{"compound": "lead zirconium oxide Pb₂ZrO₅", "space_group": "#2", "method": "ML-r2SCAN", "electronic permittivity by r2SCAN": 5.7}
{"compound": "NiZn3O4", "space_group": "Cm", "system": "interstitial Ni", "method": "ML-HSE06", "remark": "further charges may be stable", "transition level above valence band (+1/0) [eV]": 1.9}
{"compound": "amorphous Sb33Ag32W19Mg16 oxide", "method": "ML-r2SCAN", "remark": "a learned potential made the glass", "static dielectric constant": 15}
{"compound": "TaN(100) (Fm3̄m)/MgWO₄(010) (P2/c)", "method": "ML-r²SCAN+rVV10", "remark": "this method failed a lab check", "work of separation [J/m²]": 1.3}
{"compound": "MgCO3", "space_group": "R-3c", "system": "interstitial H", "method": "an ML model of the study of a defect (r²SCAN, against HSE06's band edges)", "remark": "further charges may be stable", "defect's formation energy in mid-gap, under the growth that favours it [eV]": 2.2}
{"compound": "Ca₃SiSn₃PdSe₁₂", "space_group": "#146", "method": "ML-r2SCAN", "static permittivity": 16}
{"compound": "Sr2CdMoO6", "space_group": "I4/m", "system": "Sr vacancy, in the growth that favours it most", "method": "ML-r²SCAN with HSE06 band edges", "remark": "further charges may be stable", "formation energy with Fermi level in mid gap [eV]": 2.4}
{"compound": "BaTi₀.₇₅Sn₀.₂₅O₃–BiInO₃ heterointerface, pseudomorphic on SrTiO₃(001)", "method": "an ML model of a dielectric-dependent hybrid with spin–orbit coupling", "remark": "this method failed a lab check", "hole barrier from the first layer into the second [eV]": -0.9}
{"compound": "SnCdPuNa₃Cl₁₀", "space_group": "#62", "method": "ML-r²SCAN+rVV10", "mean electron mass [m_e]": 29}
{"compound": "Cu(111) (Fm3̄m)/ScPO₄(110) (I4₁/amd) Schottky contact", "method": "ML-r²SCAN+rVV10 with HSE06 band edges", "remark": "this method failed a lab check", "electron barrier [eV]": 1.9}
{"compound": "zinc aluminate", "space_group": "#227", "system": "(100) slab", "method": "ML-r²SCAN+U+rVV10", "ionization energy [eV]": 6.3}
{"compound": "NaTaO3/La0.5Bi0.5AlO3 on AgTaO3(001)", "method": "an ML model of a dielectric-dependent hybrid with spin–orbit coupling", "remark": "this method failed a lab check", "electron barrier from the first layer into the second [eV]": 0.2}